Surrogate-model predictions

formula & space group & system & theory & result \\
\hline
GaAs & F-43m & Fe on interstitial sites carrying total charge 0, zinc-blende & ML-estimated HSE06 & diffusion barrier 0.53 eV \\
In2O3 & - & Fe_In-V_In pair, q = -4, bixbyite & surrogate r2SCAN & migration barrier 1.89 eV \\
Si & - & Cr(i) in charge state +3, diamond-cubic & surrogate r2SCAN & long-range migration barrier 1.27 eV \\
fluorite-type NiSi2 & - & Ge_Ni bound to a nearest-neighbour Ni vacancy & ML-r2SCAN & long-range migration barrier 3.2 eV \\
wurtzite BeO & - & diffusing Ge interstitials with charge +4 & ML-predicted r2SCAN & activation energy for migration 2.67 eV \\
rutile GeO2 & - & In in interstitial configuration with charge +1 & ML-predicted HSE06 & kinetic barrier to long-range diffusion 0.95 eV \\
InGaAs2 & P-4m2 & cobalt migration by the interstitial mechanism, ordered zinc-blende, charge 0 & surrogate r2SCAN & activation energy for migration 0.18 eV \\
4H-SiC & - & Sr_Si with a neighbouring V_Si in charge state -4 & ML-r2SCAN & activation energy for migration 3.74 eV \\
YOF & - & mobile interstitial Sn, q = +4, rhombohedral & surrogate HSE06 & migration barrier 2.4 eV \\
anatase TiO2 & - & P on interstitial sites in the +1 charge state & estimated r2SCAN & rate-limiting migration barrier 1.52 eV \\
Al2O3 & C2/m & Pt on interstitial sites in the +1 charge state, θ-phase & ML-estimated HSE06 & kinetic barrier to long-range diffusion 0.64 eV \\
CaF2 & - & Si_Ca with a neighbouring V_Ca in the 0 charge state, fluorite-type & ML-estimated r2SCAN & diffusion barrier 1.99 eV \\
ZnSe & - & P on interstitial sites with charge +3, zinc-blende & ML-r2SCAN & activation energy for migration 1.07 eV \\
SnO & - & Ti in interstitial configuration [+1], tetragonal & ML-HSE06 & hopping barrier for long-range diffusion 1.16 eV \\
C & Fd-3m & vacancy-mediated Si diffusion, diamond-cubic, on C's site, paired with a vacancy of C, charge +1 & ML-estimated HSE06 & migration enthalpy 8.48 eV \\
ZrO2 & - & Be on the Zr site paired with a Zr vacancy in charge state -6, tetragonal & surrogate HSE06 & activation energy for migration 2.23 eV \\